Estimated by a model fitted to DFT

Task: estimate the ML-predicted HSE06 result for Ga substituting for Si in the first coordination shell of the Al-on-Si substitution in silicon.
Answer: reaction energy gain for Al_Si(-1) + Ga_Si(-1) + h⁺ → Al_Si–Ga_Si(-1) 0.19 eV

Task: estimate the ML-predicted HSE06 result for W in place of one Ga atom next to a Zn_Ga substitution in beta-Ga2O3.
Answer: neutral-state association energy 3.06 eV

Task: estimate the estimated HSE06 result for Lu on Hf's site next to W on Hf's site in HfO2 [Pca21].
Answer: stabilization energy of the pair in Lu_Hf(-1) + W_Hf(0) → Lu_Hf–W_Hf(-1) 0.06 eV

Q: What does surrogate HSE06 give for the 1NN complex of one Ga atom in place of a host O atom with Ba occupying one Zr site in monoclinic ZrO2 [P21/c]?
A: The binding energy (positive if they attract) (Ba_Zr(-2) + Ga_O(-1) → Ba_Zr–Ga_O(-3)) is 0.26 eV.

Q: What does ML-predicted HSE06 give for a complex of iron in place of one hafnium atom and substitutional strontium on the hafnium sublattice in HfZrO4 [Pc] (an ordered alloy)?
A: The binding energy (positive if they attract) (Fe_Hf(-3) + Sr_Hf(-2) → Fe_Hf–Sr_Hf(-5)) is -0.68 eV.

Task: estimate the ML-estimated HSE06 result for Cl on the C sublattice as a nearest neighbour of Cl occupying one C site in 4H-SiC.
Answer: charge-neutral pair binding energy 1.17 eV

Task: estimate the ML-HSE06 result for an extra Ni atom between lattice sites and P substituting for N side by side in alpha-GaN.
Answer: binding energy (positive if they attract) (Fermi level at the valence band's top) 0.18 eV

Q: What does estimated HSE06 give for C on the Si site paired with Zn at a Si site in α-quartz SiO2?
A: The fixed-charge binding energy for C_Si(0) + Zn_Si(-2) → C_Si–Zn_Si(-2) is 0.67 eV.